Calculated results with some random noise added

approximate HSE06 run on 4H-SiC, H at an interstitial site adjacent to the C_i defect finished: fixed-charge binding energy (q = -1) = 2.44 eV
approximate HSE06 run on α-Al2O3, F at a site normally held by O and F on the O sublattice side by side finished: pair binding energy for a Fermi level at mid-gap = -0.41 eV
approximate HSE06 run on Hf0.5Zr0.5O2 in hafnia's polar orthorhombic form, with Hf and Zr in alternate (001) planes, nearest-neighbour pair of W at a site normally held by Hf and La on the Hf sublattice (remark: some electrons of La_Hf–W_Hf(-4) may be the host's own; some electrons of W_Hf(-3) may be the host's own) finished: fixed-charge binding energy (q = -4) = -0.06 eV
approximate HSE06 run on polar orthorhombic HfO2, nearest-neighbor pair of Sr replacing a Hf atom and Sr in place of one Hf atom finished: binding energy (positive if they attract) (between neutral defects) = -0.07 eV
approximate HSE06 run on α-quartz SiO2, Sn_Si-Li_i pair finished: binding energy of the 0 complex = 1.46 eV
approximate HSE06 run on monoclinic Ga2O3, Al on Ga's site next to Li on Ga's site finished: binding energy when E_F lies at mid-gap = 0.01 eV
approximate HSE06 run on zinc-blende ZnSe, one In atom in place of a host Zn atom directly beside one Al atom in place of a host Zn atom finished: binding energy at E_F = the conduction band's bottom = -0.35 eV
approximate HSE06 run on InGaZnO4 (P2/m), first-neighbour pair formed by the V_In defect and the V_O defect, an ordered alloy (remark: the host may rearrange around v_In–v_O(+2); a lower state of v_In–v_O(+2) may be missing; the host may rearrange around v_In(0)) finished: energy lowering upon pairing, v_In(0) + v_O(+2) → v_In–v_O(+2) = 1.56 eV
approximate HSE06 run on germanium, arsenic on the germanium site paired with a gallium atom occupying a germanium site finished: complex binding energy with E_F at the valence band's top = 0.74 eV
approximate HSE06 run on silicon, Ga at a Si site next to a Pt atom occupying a Si site finished: binding energy of the -1 complex = 0.19 eV
approximate HSE06 run on wurtzite GaN, one P atom in place of a host N atom with In at a site normally held by Ga as its nearest neighbour finished: neutral complex dissociation energy = 0.13 eV
approximate HSE06 run on 2H-AlN, Zr_Al-V_N pair finished: pair binding energy (Zr_Al(-1) + v_N(-1) → Zr_Al–v_N(-2)) = 3.45 eV
approximate HSE06 run on rock-salt MgO, Al on Mg's site next to B on Mg's site (remark: Al_Mg–B_Mg can rearrange into a lower defect) finished: E_B (neutral) = 1.34 eV
approximate HSE06 run on wurtzite ZnO, nearest-neighbour pair of the N-on-O substitution and the Li-on-Zn substitution (remark: Li_Zn probably holds its hole too weakly here) finished: binding energy (positive if they attract) (Fermi level at mid-gap) = 0.61 eV
approximate HSE06 run on zinc-blende GaP (F-43m), vacancy left by a missing P atom directly beside S at a site normally held by P (remark: S_P–v_P can rearrange into a lower defect; v_P can rearrange into a lower defect) finished: fixed-charge binding energy for S_P(+1) + v_P(+1) → S_P–v_P(+2) = 0.22 eV
approximate HSE06 run on bixbyite Y2O3, Ca on Y's site next to Zr on Y's site finished: pair binding energy (Ca_Y(-1) + Zr_Y(+1) → Ca_Y–Zr_Y(0)) = 0.27 eV
approximate HSE06 run on hexagonal BN, B substituting for N next to a Mg_B substitution finished: binding energy (positive if they attract) (Fermi level at mid-gap) = 2.26 eV
approximate HSE06 run on tetragonal SrTiO3 (I4/mcm), nearest-neighbour pair of a single Mg atom replacing Ti and La occupying one Sr site (remark: sensitive to the host's soft mode; the perfect host can distort, which the reference lacks; the host may rearrange around La_Sr–Mg_Ti(+1); the host may rearrange around Mg_Ti(0)) finished: binding energy (positive if they attract) (Fermi level at the host's own trapped hole's level) = -0.21 eV
approximate HSE06 run on ZB InP, 1NN complex of the Mg_In substitutional defect with a vacancy left by a missing P atom finished: energy released by the reaction Mg_In(-1) + v_P(+1) → Mg_In–v_P(0) = 0.56 eV
approximate HSE06 run on bulk 2H-MoS2, complex of Re replacing a Mo atom and the Mo vacancy (remark: the donor level of Re_Mo is probably too deep) finished: binding energy for Re_Mo(+1) + v_Mo(-1) → Re_Mo–v_Mo(0) = 0.22 eV